A fitted model's guesses for known or invented materials (not simulated directly)

SnHgNi2Se2S2 (Cmmm) by ML-r2SCAN+rVV10 -> Debye temperature from the mean lattice vibrational frequency 318 K
Au2Sr5O8 (P2221) by ML-r²SCAN -> Debye temperature from the mean lattice vibrational frequency 517 K
TlRbF4 (P3121) by ML-r²SCAN -> Debye temperature from the mean lattice vibrational frequency 375 K
CoTh2B10 (Pbam) by ML-r²SCAN -> Debye temperature from the mean lattice vibrational frequency 1002 K
In7Ni3 (Im-3m) by ML-r²SCAN -> Debye temperature from the mean lattice vibrational frequency 236 K
CuSb2TeSe3 (R-3m) by ML-r2SCAN+rVV10 -> Debye temperature from the mean lattice vibrational frequency 213 K
Co2NbO4F4 (P-42m) by ML-r2SCAN+U+rVV10 -> Debye temperature from the mean lattice vibrational frequency 641 K
PbSb2F12 (P-1) by ML-r2SCAN+rVV10 -> Debye temperature from the mean lattice vibrational frequency 562 K
BiCa3O6 (R-3) by ML-r²SCAN -> Debye temperature from the mean lattice vibrational frequency 546 K
PuHgRbSe3 (Cmcm) by ML-r2SCAN+rVV10 -> Debye temperature from the mean lattice vibrational frequency 190 K
KSrMnTcMo2O11 (P-1) by ML-r²SCAN -> Debye temperature from the mean lattice vibrational frequency 673 K
KMn(SeO4)2 (P-1) by ML-r²SCAN -> Debye temperature from the mean lattice vibrational frequency 736 K
CeLi2S3 (C2/m) by ML-r²SCAN -> Debye temperature from the mean lattice vibrational frequency 362 K
Hf2GdO6 (P-31m) by ML-r²SCAN -> Debye temperature from the mean lattice vibrational frequency 604 K
Gd2SnO5 (Pnma) by ML-r²SCAN -> Debye temperature from the mean lattice vibrational frequency 608 K
AcPSe2S2 (C2/m) by ML-r2SCAN+rVV10 -> Debye temperature from the mean lattice vibrational frequency 390 K
IrSrO4 (Pnc2) by ML-r²SCAN -> Debye temperature from the mean lattice vibrational frequency 656 K
NaNd2RuO6 (P21/c) by ML-r²SCAN -> Debye temperature from the mean lattice vibrational frequency 622 K
Na2La4Zn3Ga4Se16 (P1) by ML-r2SCAN+rVV10 -> Debye temperature from the mean lattice vibrational frequency 268 K
double perovskite FeCa2SbO6 by ML-r2SCAN+U -> Debye temperature from the mean lattice vibrational frequency 664 K
InVAlZr2 (Cmcm) by ML-r²SCAN -> Debye temperature from the mean lattice vibrational frequency 336 K
TaCs3O4 (Cc) by ML-r2SCAN+rVV10 -> Debye temperature from the mean lattice vibrational frequency 445 K
CrCu7 (Fm-3m) by ML-r²SCAN -> Debye temperature from the mean lattice vibrational frequency 327 K
PtAl3 (C2/m) by ML-r²SCAN -> Debye temperature from the mean lattice vibrational frequency 431 K